In place of calculations or measurements, all entries below give a machine-learned model's estimate of what the named method would yield. Some random noise has been added.

Within ML-estimated HSE06, the binding energy Eb for neutral pair from neutral constituents (energy released on pairing) for the (C_{F}–Ni_{i}) defect complex in cubic calcium fluoride comes to 5.74 eV.
The table lists the ML-estimated HSE06 pairing energy for neutral pair from neutral constituents (energy cost of separating the pair) for Al on Ti's site next to interstitial Fe in anatase TiO2 (I41/amd) as 3.35 eV.
The predicted pair binding energy for neutral defects (isolated defects minus complex) for Mn at an interstitial site adjacent to a Pd-for-Ga substitution in beta-Ga2O3, using ML-estimated HSE06, is 2.0 eV.
We consider the boron–zirconium complex (B(i)–Zr(i)) in ceria (CeO2) (Fm-3m), for which the ML-estimated HSE06 pairing energy for neutral defects (> 0 is attractive) is 1.15 eV.
Within the ML-estimated HSE06 approximation, the binding energy of the complex (neutral defects, isolated defects minus complex) for the complex formed by vanadium on the Ga site and a Mn interstitial defect in cubic GaAs takes the value 1.4 eV.
Question: For interstitial C next to interstitial H in cubic Sc2O3 (Ia-3), what is the Eb (energy cost of separating the pair) for neutral pair from neutral constituents in ML-estimated HSE06? Answer: 3.8 eV.
Method: ML-estimated HSE06; property: association energy for neutral pair from neutral constituents (positive = bound); structure: the complex formed by substitutional C on the N site and interstitial vanadium in wurtzite GaN (P6$_{3}$mc); value: 4.3 eV.
The ML-estimated HSE06 data give the binding energy of the complex (neutral pair from neutral constituents, > 0 is attractive) for Hf_{In}-Sn_{In} in InP (indium monophosphide) as 0.0 eV.
Based on ML-estimated HSE06, the binding energy Eb (positive = bound) for neutral pair from neutral constituents for interstitial chlorine neighboring interstitial niobium (Cl_i–Nb_i) in baddeleyite (zirconia) is estimated at about 4.09 eV.
ML-estimated HSE06 pairing energy (neutral pair from neutral constituents, positive means attraction) for interstitial W next to interstitial W in wurtzite BeO (P63mc): about 1.0 eV.
Turning to the nearest-neighbour pair of Sb at a site normally held by S and the Co_W substitutional defect in WS2 monolayer (remark: all defects neutral), the ML-estimated HSE06 defect-defect binding energy amounts to 1.3 eV.
With the ML-estimated HSE06 functional, the defect-pair binding energy for one Fe atom adsorbed on the sheet in the first coordination shell of the S_Mo substitutional defect in MoTe2 monolayer (remark: all defects neutral) works out to 1.40 eV.
With exchange and correlation described by ML-estimated HSE06, the complex binding energy (> 0 is attractive) for neutral pair from neutral constituents for the vacancy–lanthanum complex (VTi–LaSr) in tetragonal TiSrO3 is 3.2 eV.
The ML-estimated HSE06 functional places the Eb for neutral pair from neutral constituents (positive if bound) for a defect pair of Ti replacing Si and S at an interstitial site in zircon (ZrSiO4) at 1.56 eV.
Within the ML-estimated HSE06 approximation, the binding energy (positive if they attract) (between neutral defects) for Li on Cu's site next to interstitial O in Cu2O (Pn-3m) takes the value 0.75 eV.
The binding energy (energy released on pairing) for neutral pair from neutral constituents obtained with ML-estimated HSE06 for a defect pair of Ti at the Y position and a vacancy on the Y sublattice in cubic yttrium(III) oxide (Ia-3, No. 206) is 4.1 eV.
